Estimates for ideal, clean interfaces

ML-predicted r2SCAN+rVV10 gives Cmcm ScSi(010) on R3m Sb2TeSe2(0001) (remark: this method failed a lab check: work of separation) a work of separation of 1.04 J m-2.
ML-predicted r2SCAN+rVV10 predicts that R-3m NaInS2(10-11) on Fm-3m Na2Te(110) has a work of separation of 0.42 J m-2.
ML-predicted r2SCAN+rVV10 predicts that Pm-3m LaPd3(100) on I4/m Ti4O5(001) has a work of separation of 2.48 J m-2.
ML-predicted r2SCAN+rVV10 gives the cubic SrHg(110)/cubic SrZrO₃(110) interface (remark: this method failed a lab check: work of separation) a work of separation of 1.31 J m-2.
ML-predicted r2SCAN+rVV10 predicts that the tetragonal HfH₂(101)/hexagonal Cr₂AlC(0001) interface has a work of separation of 3.6 J m-2.
ML-predicted r2SCAN+rVV10 predicts that the rock-salt HgPo(110)/monoclinic LaTaO₄(100) interface (remark: this method failed a lab check: work of separation) has a work of separation of 0.45 J m-2.
ML-predicted r2SCAN+rVV10 predicts that the fcc Au(100)/rhombohedral Ba₂BiSbO₆(10-14) interface (remark: this method failed a lab check: work of separation) has a work of separation of 0.85 J m-2.
ML-predicted r2SCAN+rVV10 gives the tetragonal Sr₂Nb₅O₉(001)/orthorhombic SrHfO₃(010) interface (remark: this method failed a lab check: work of separation) a work of separation of 2.94 J m-2.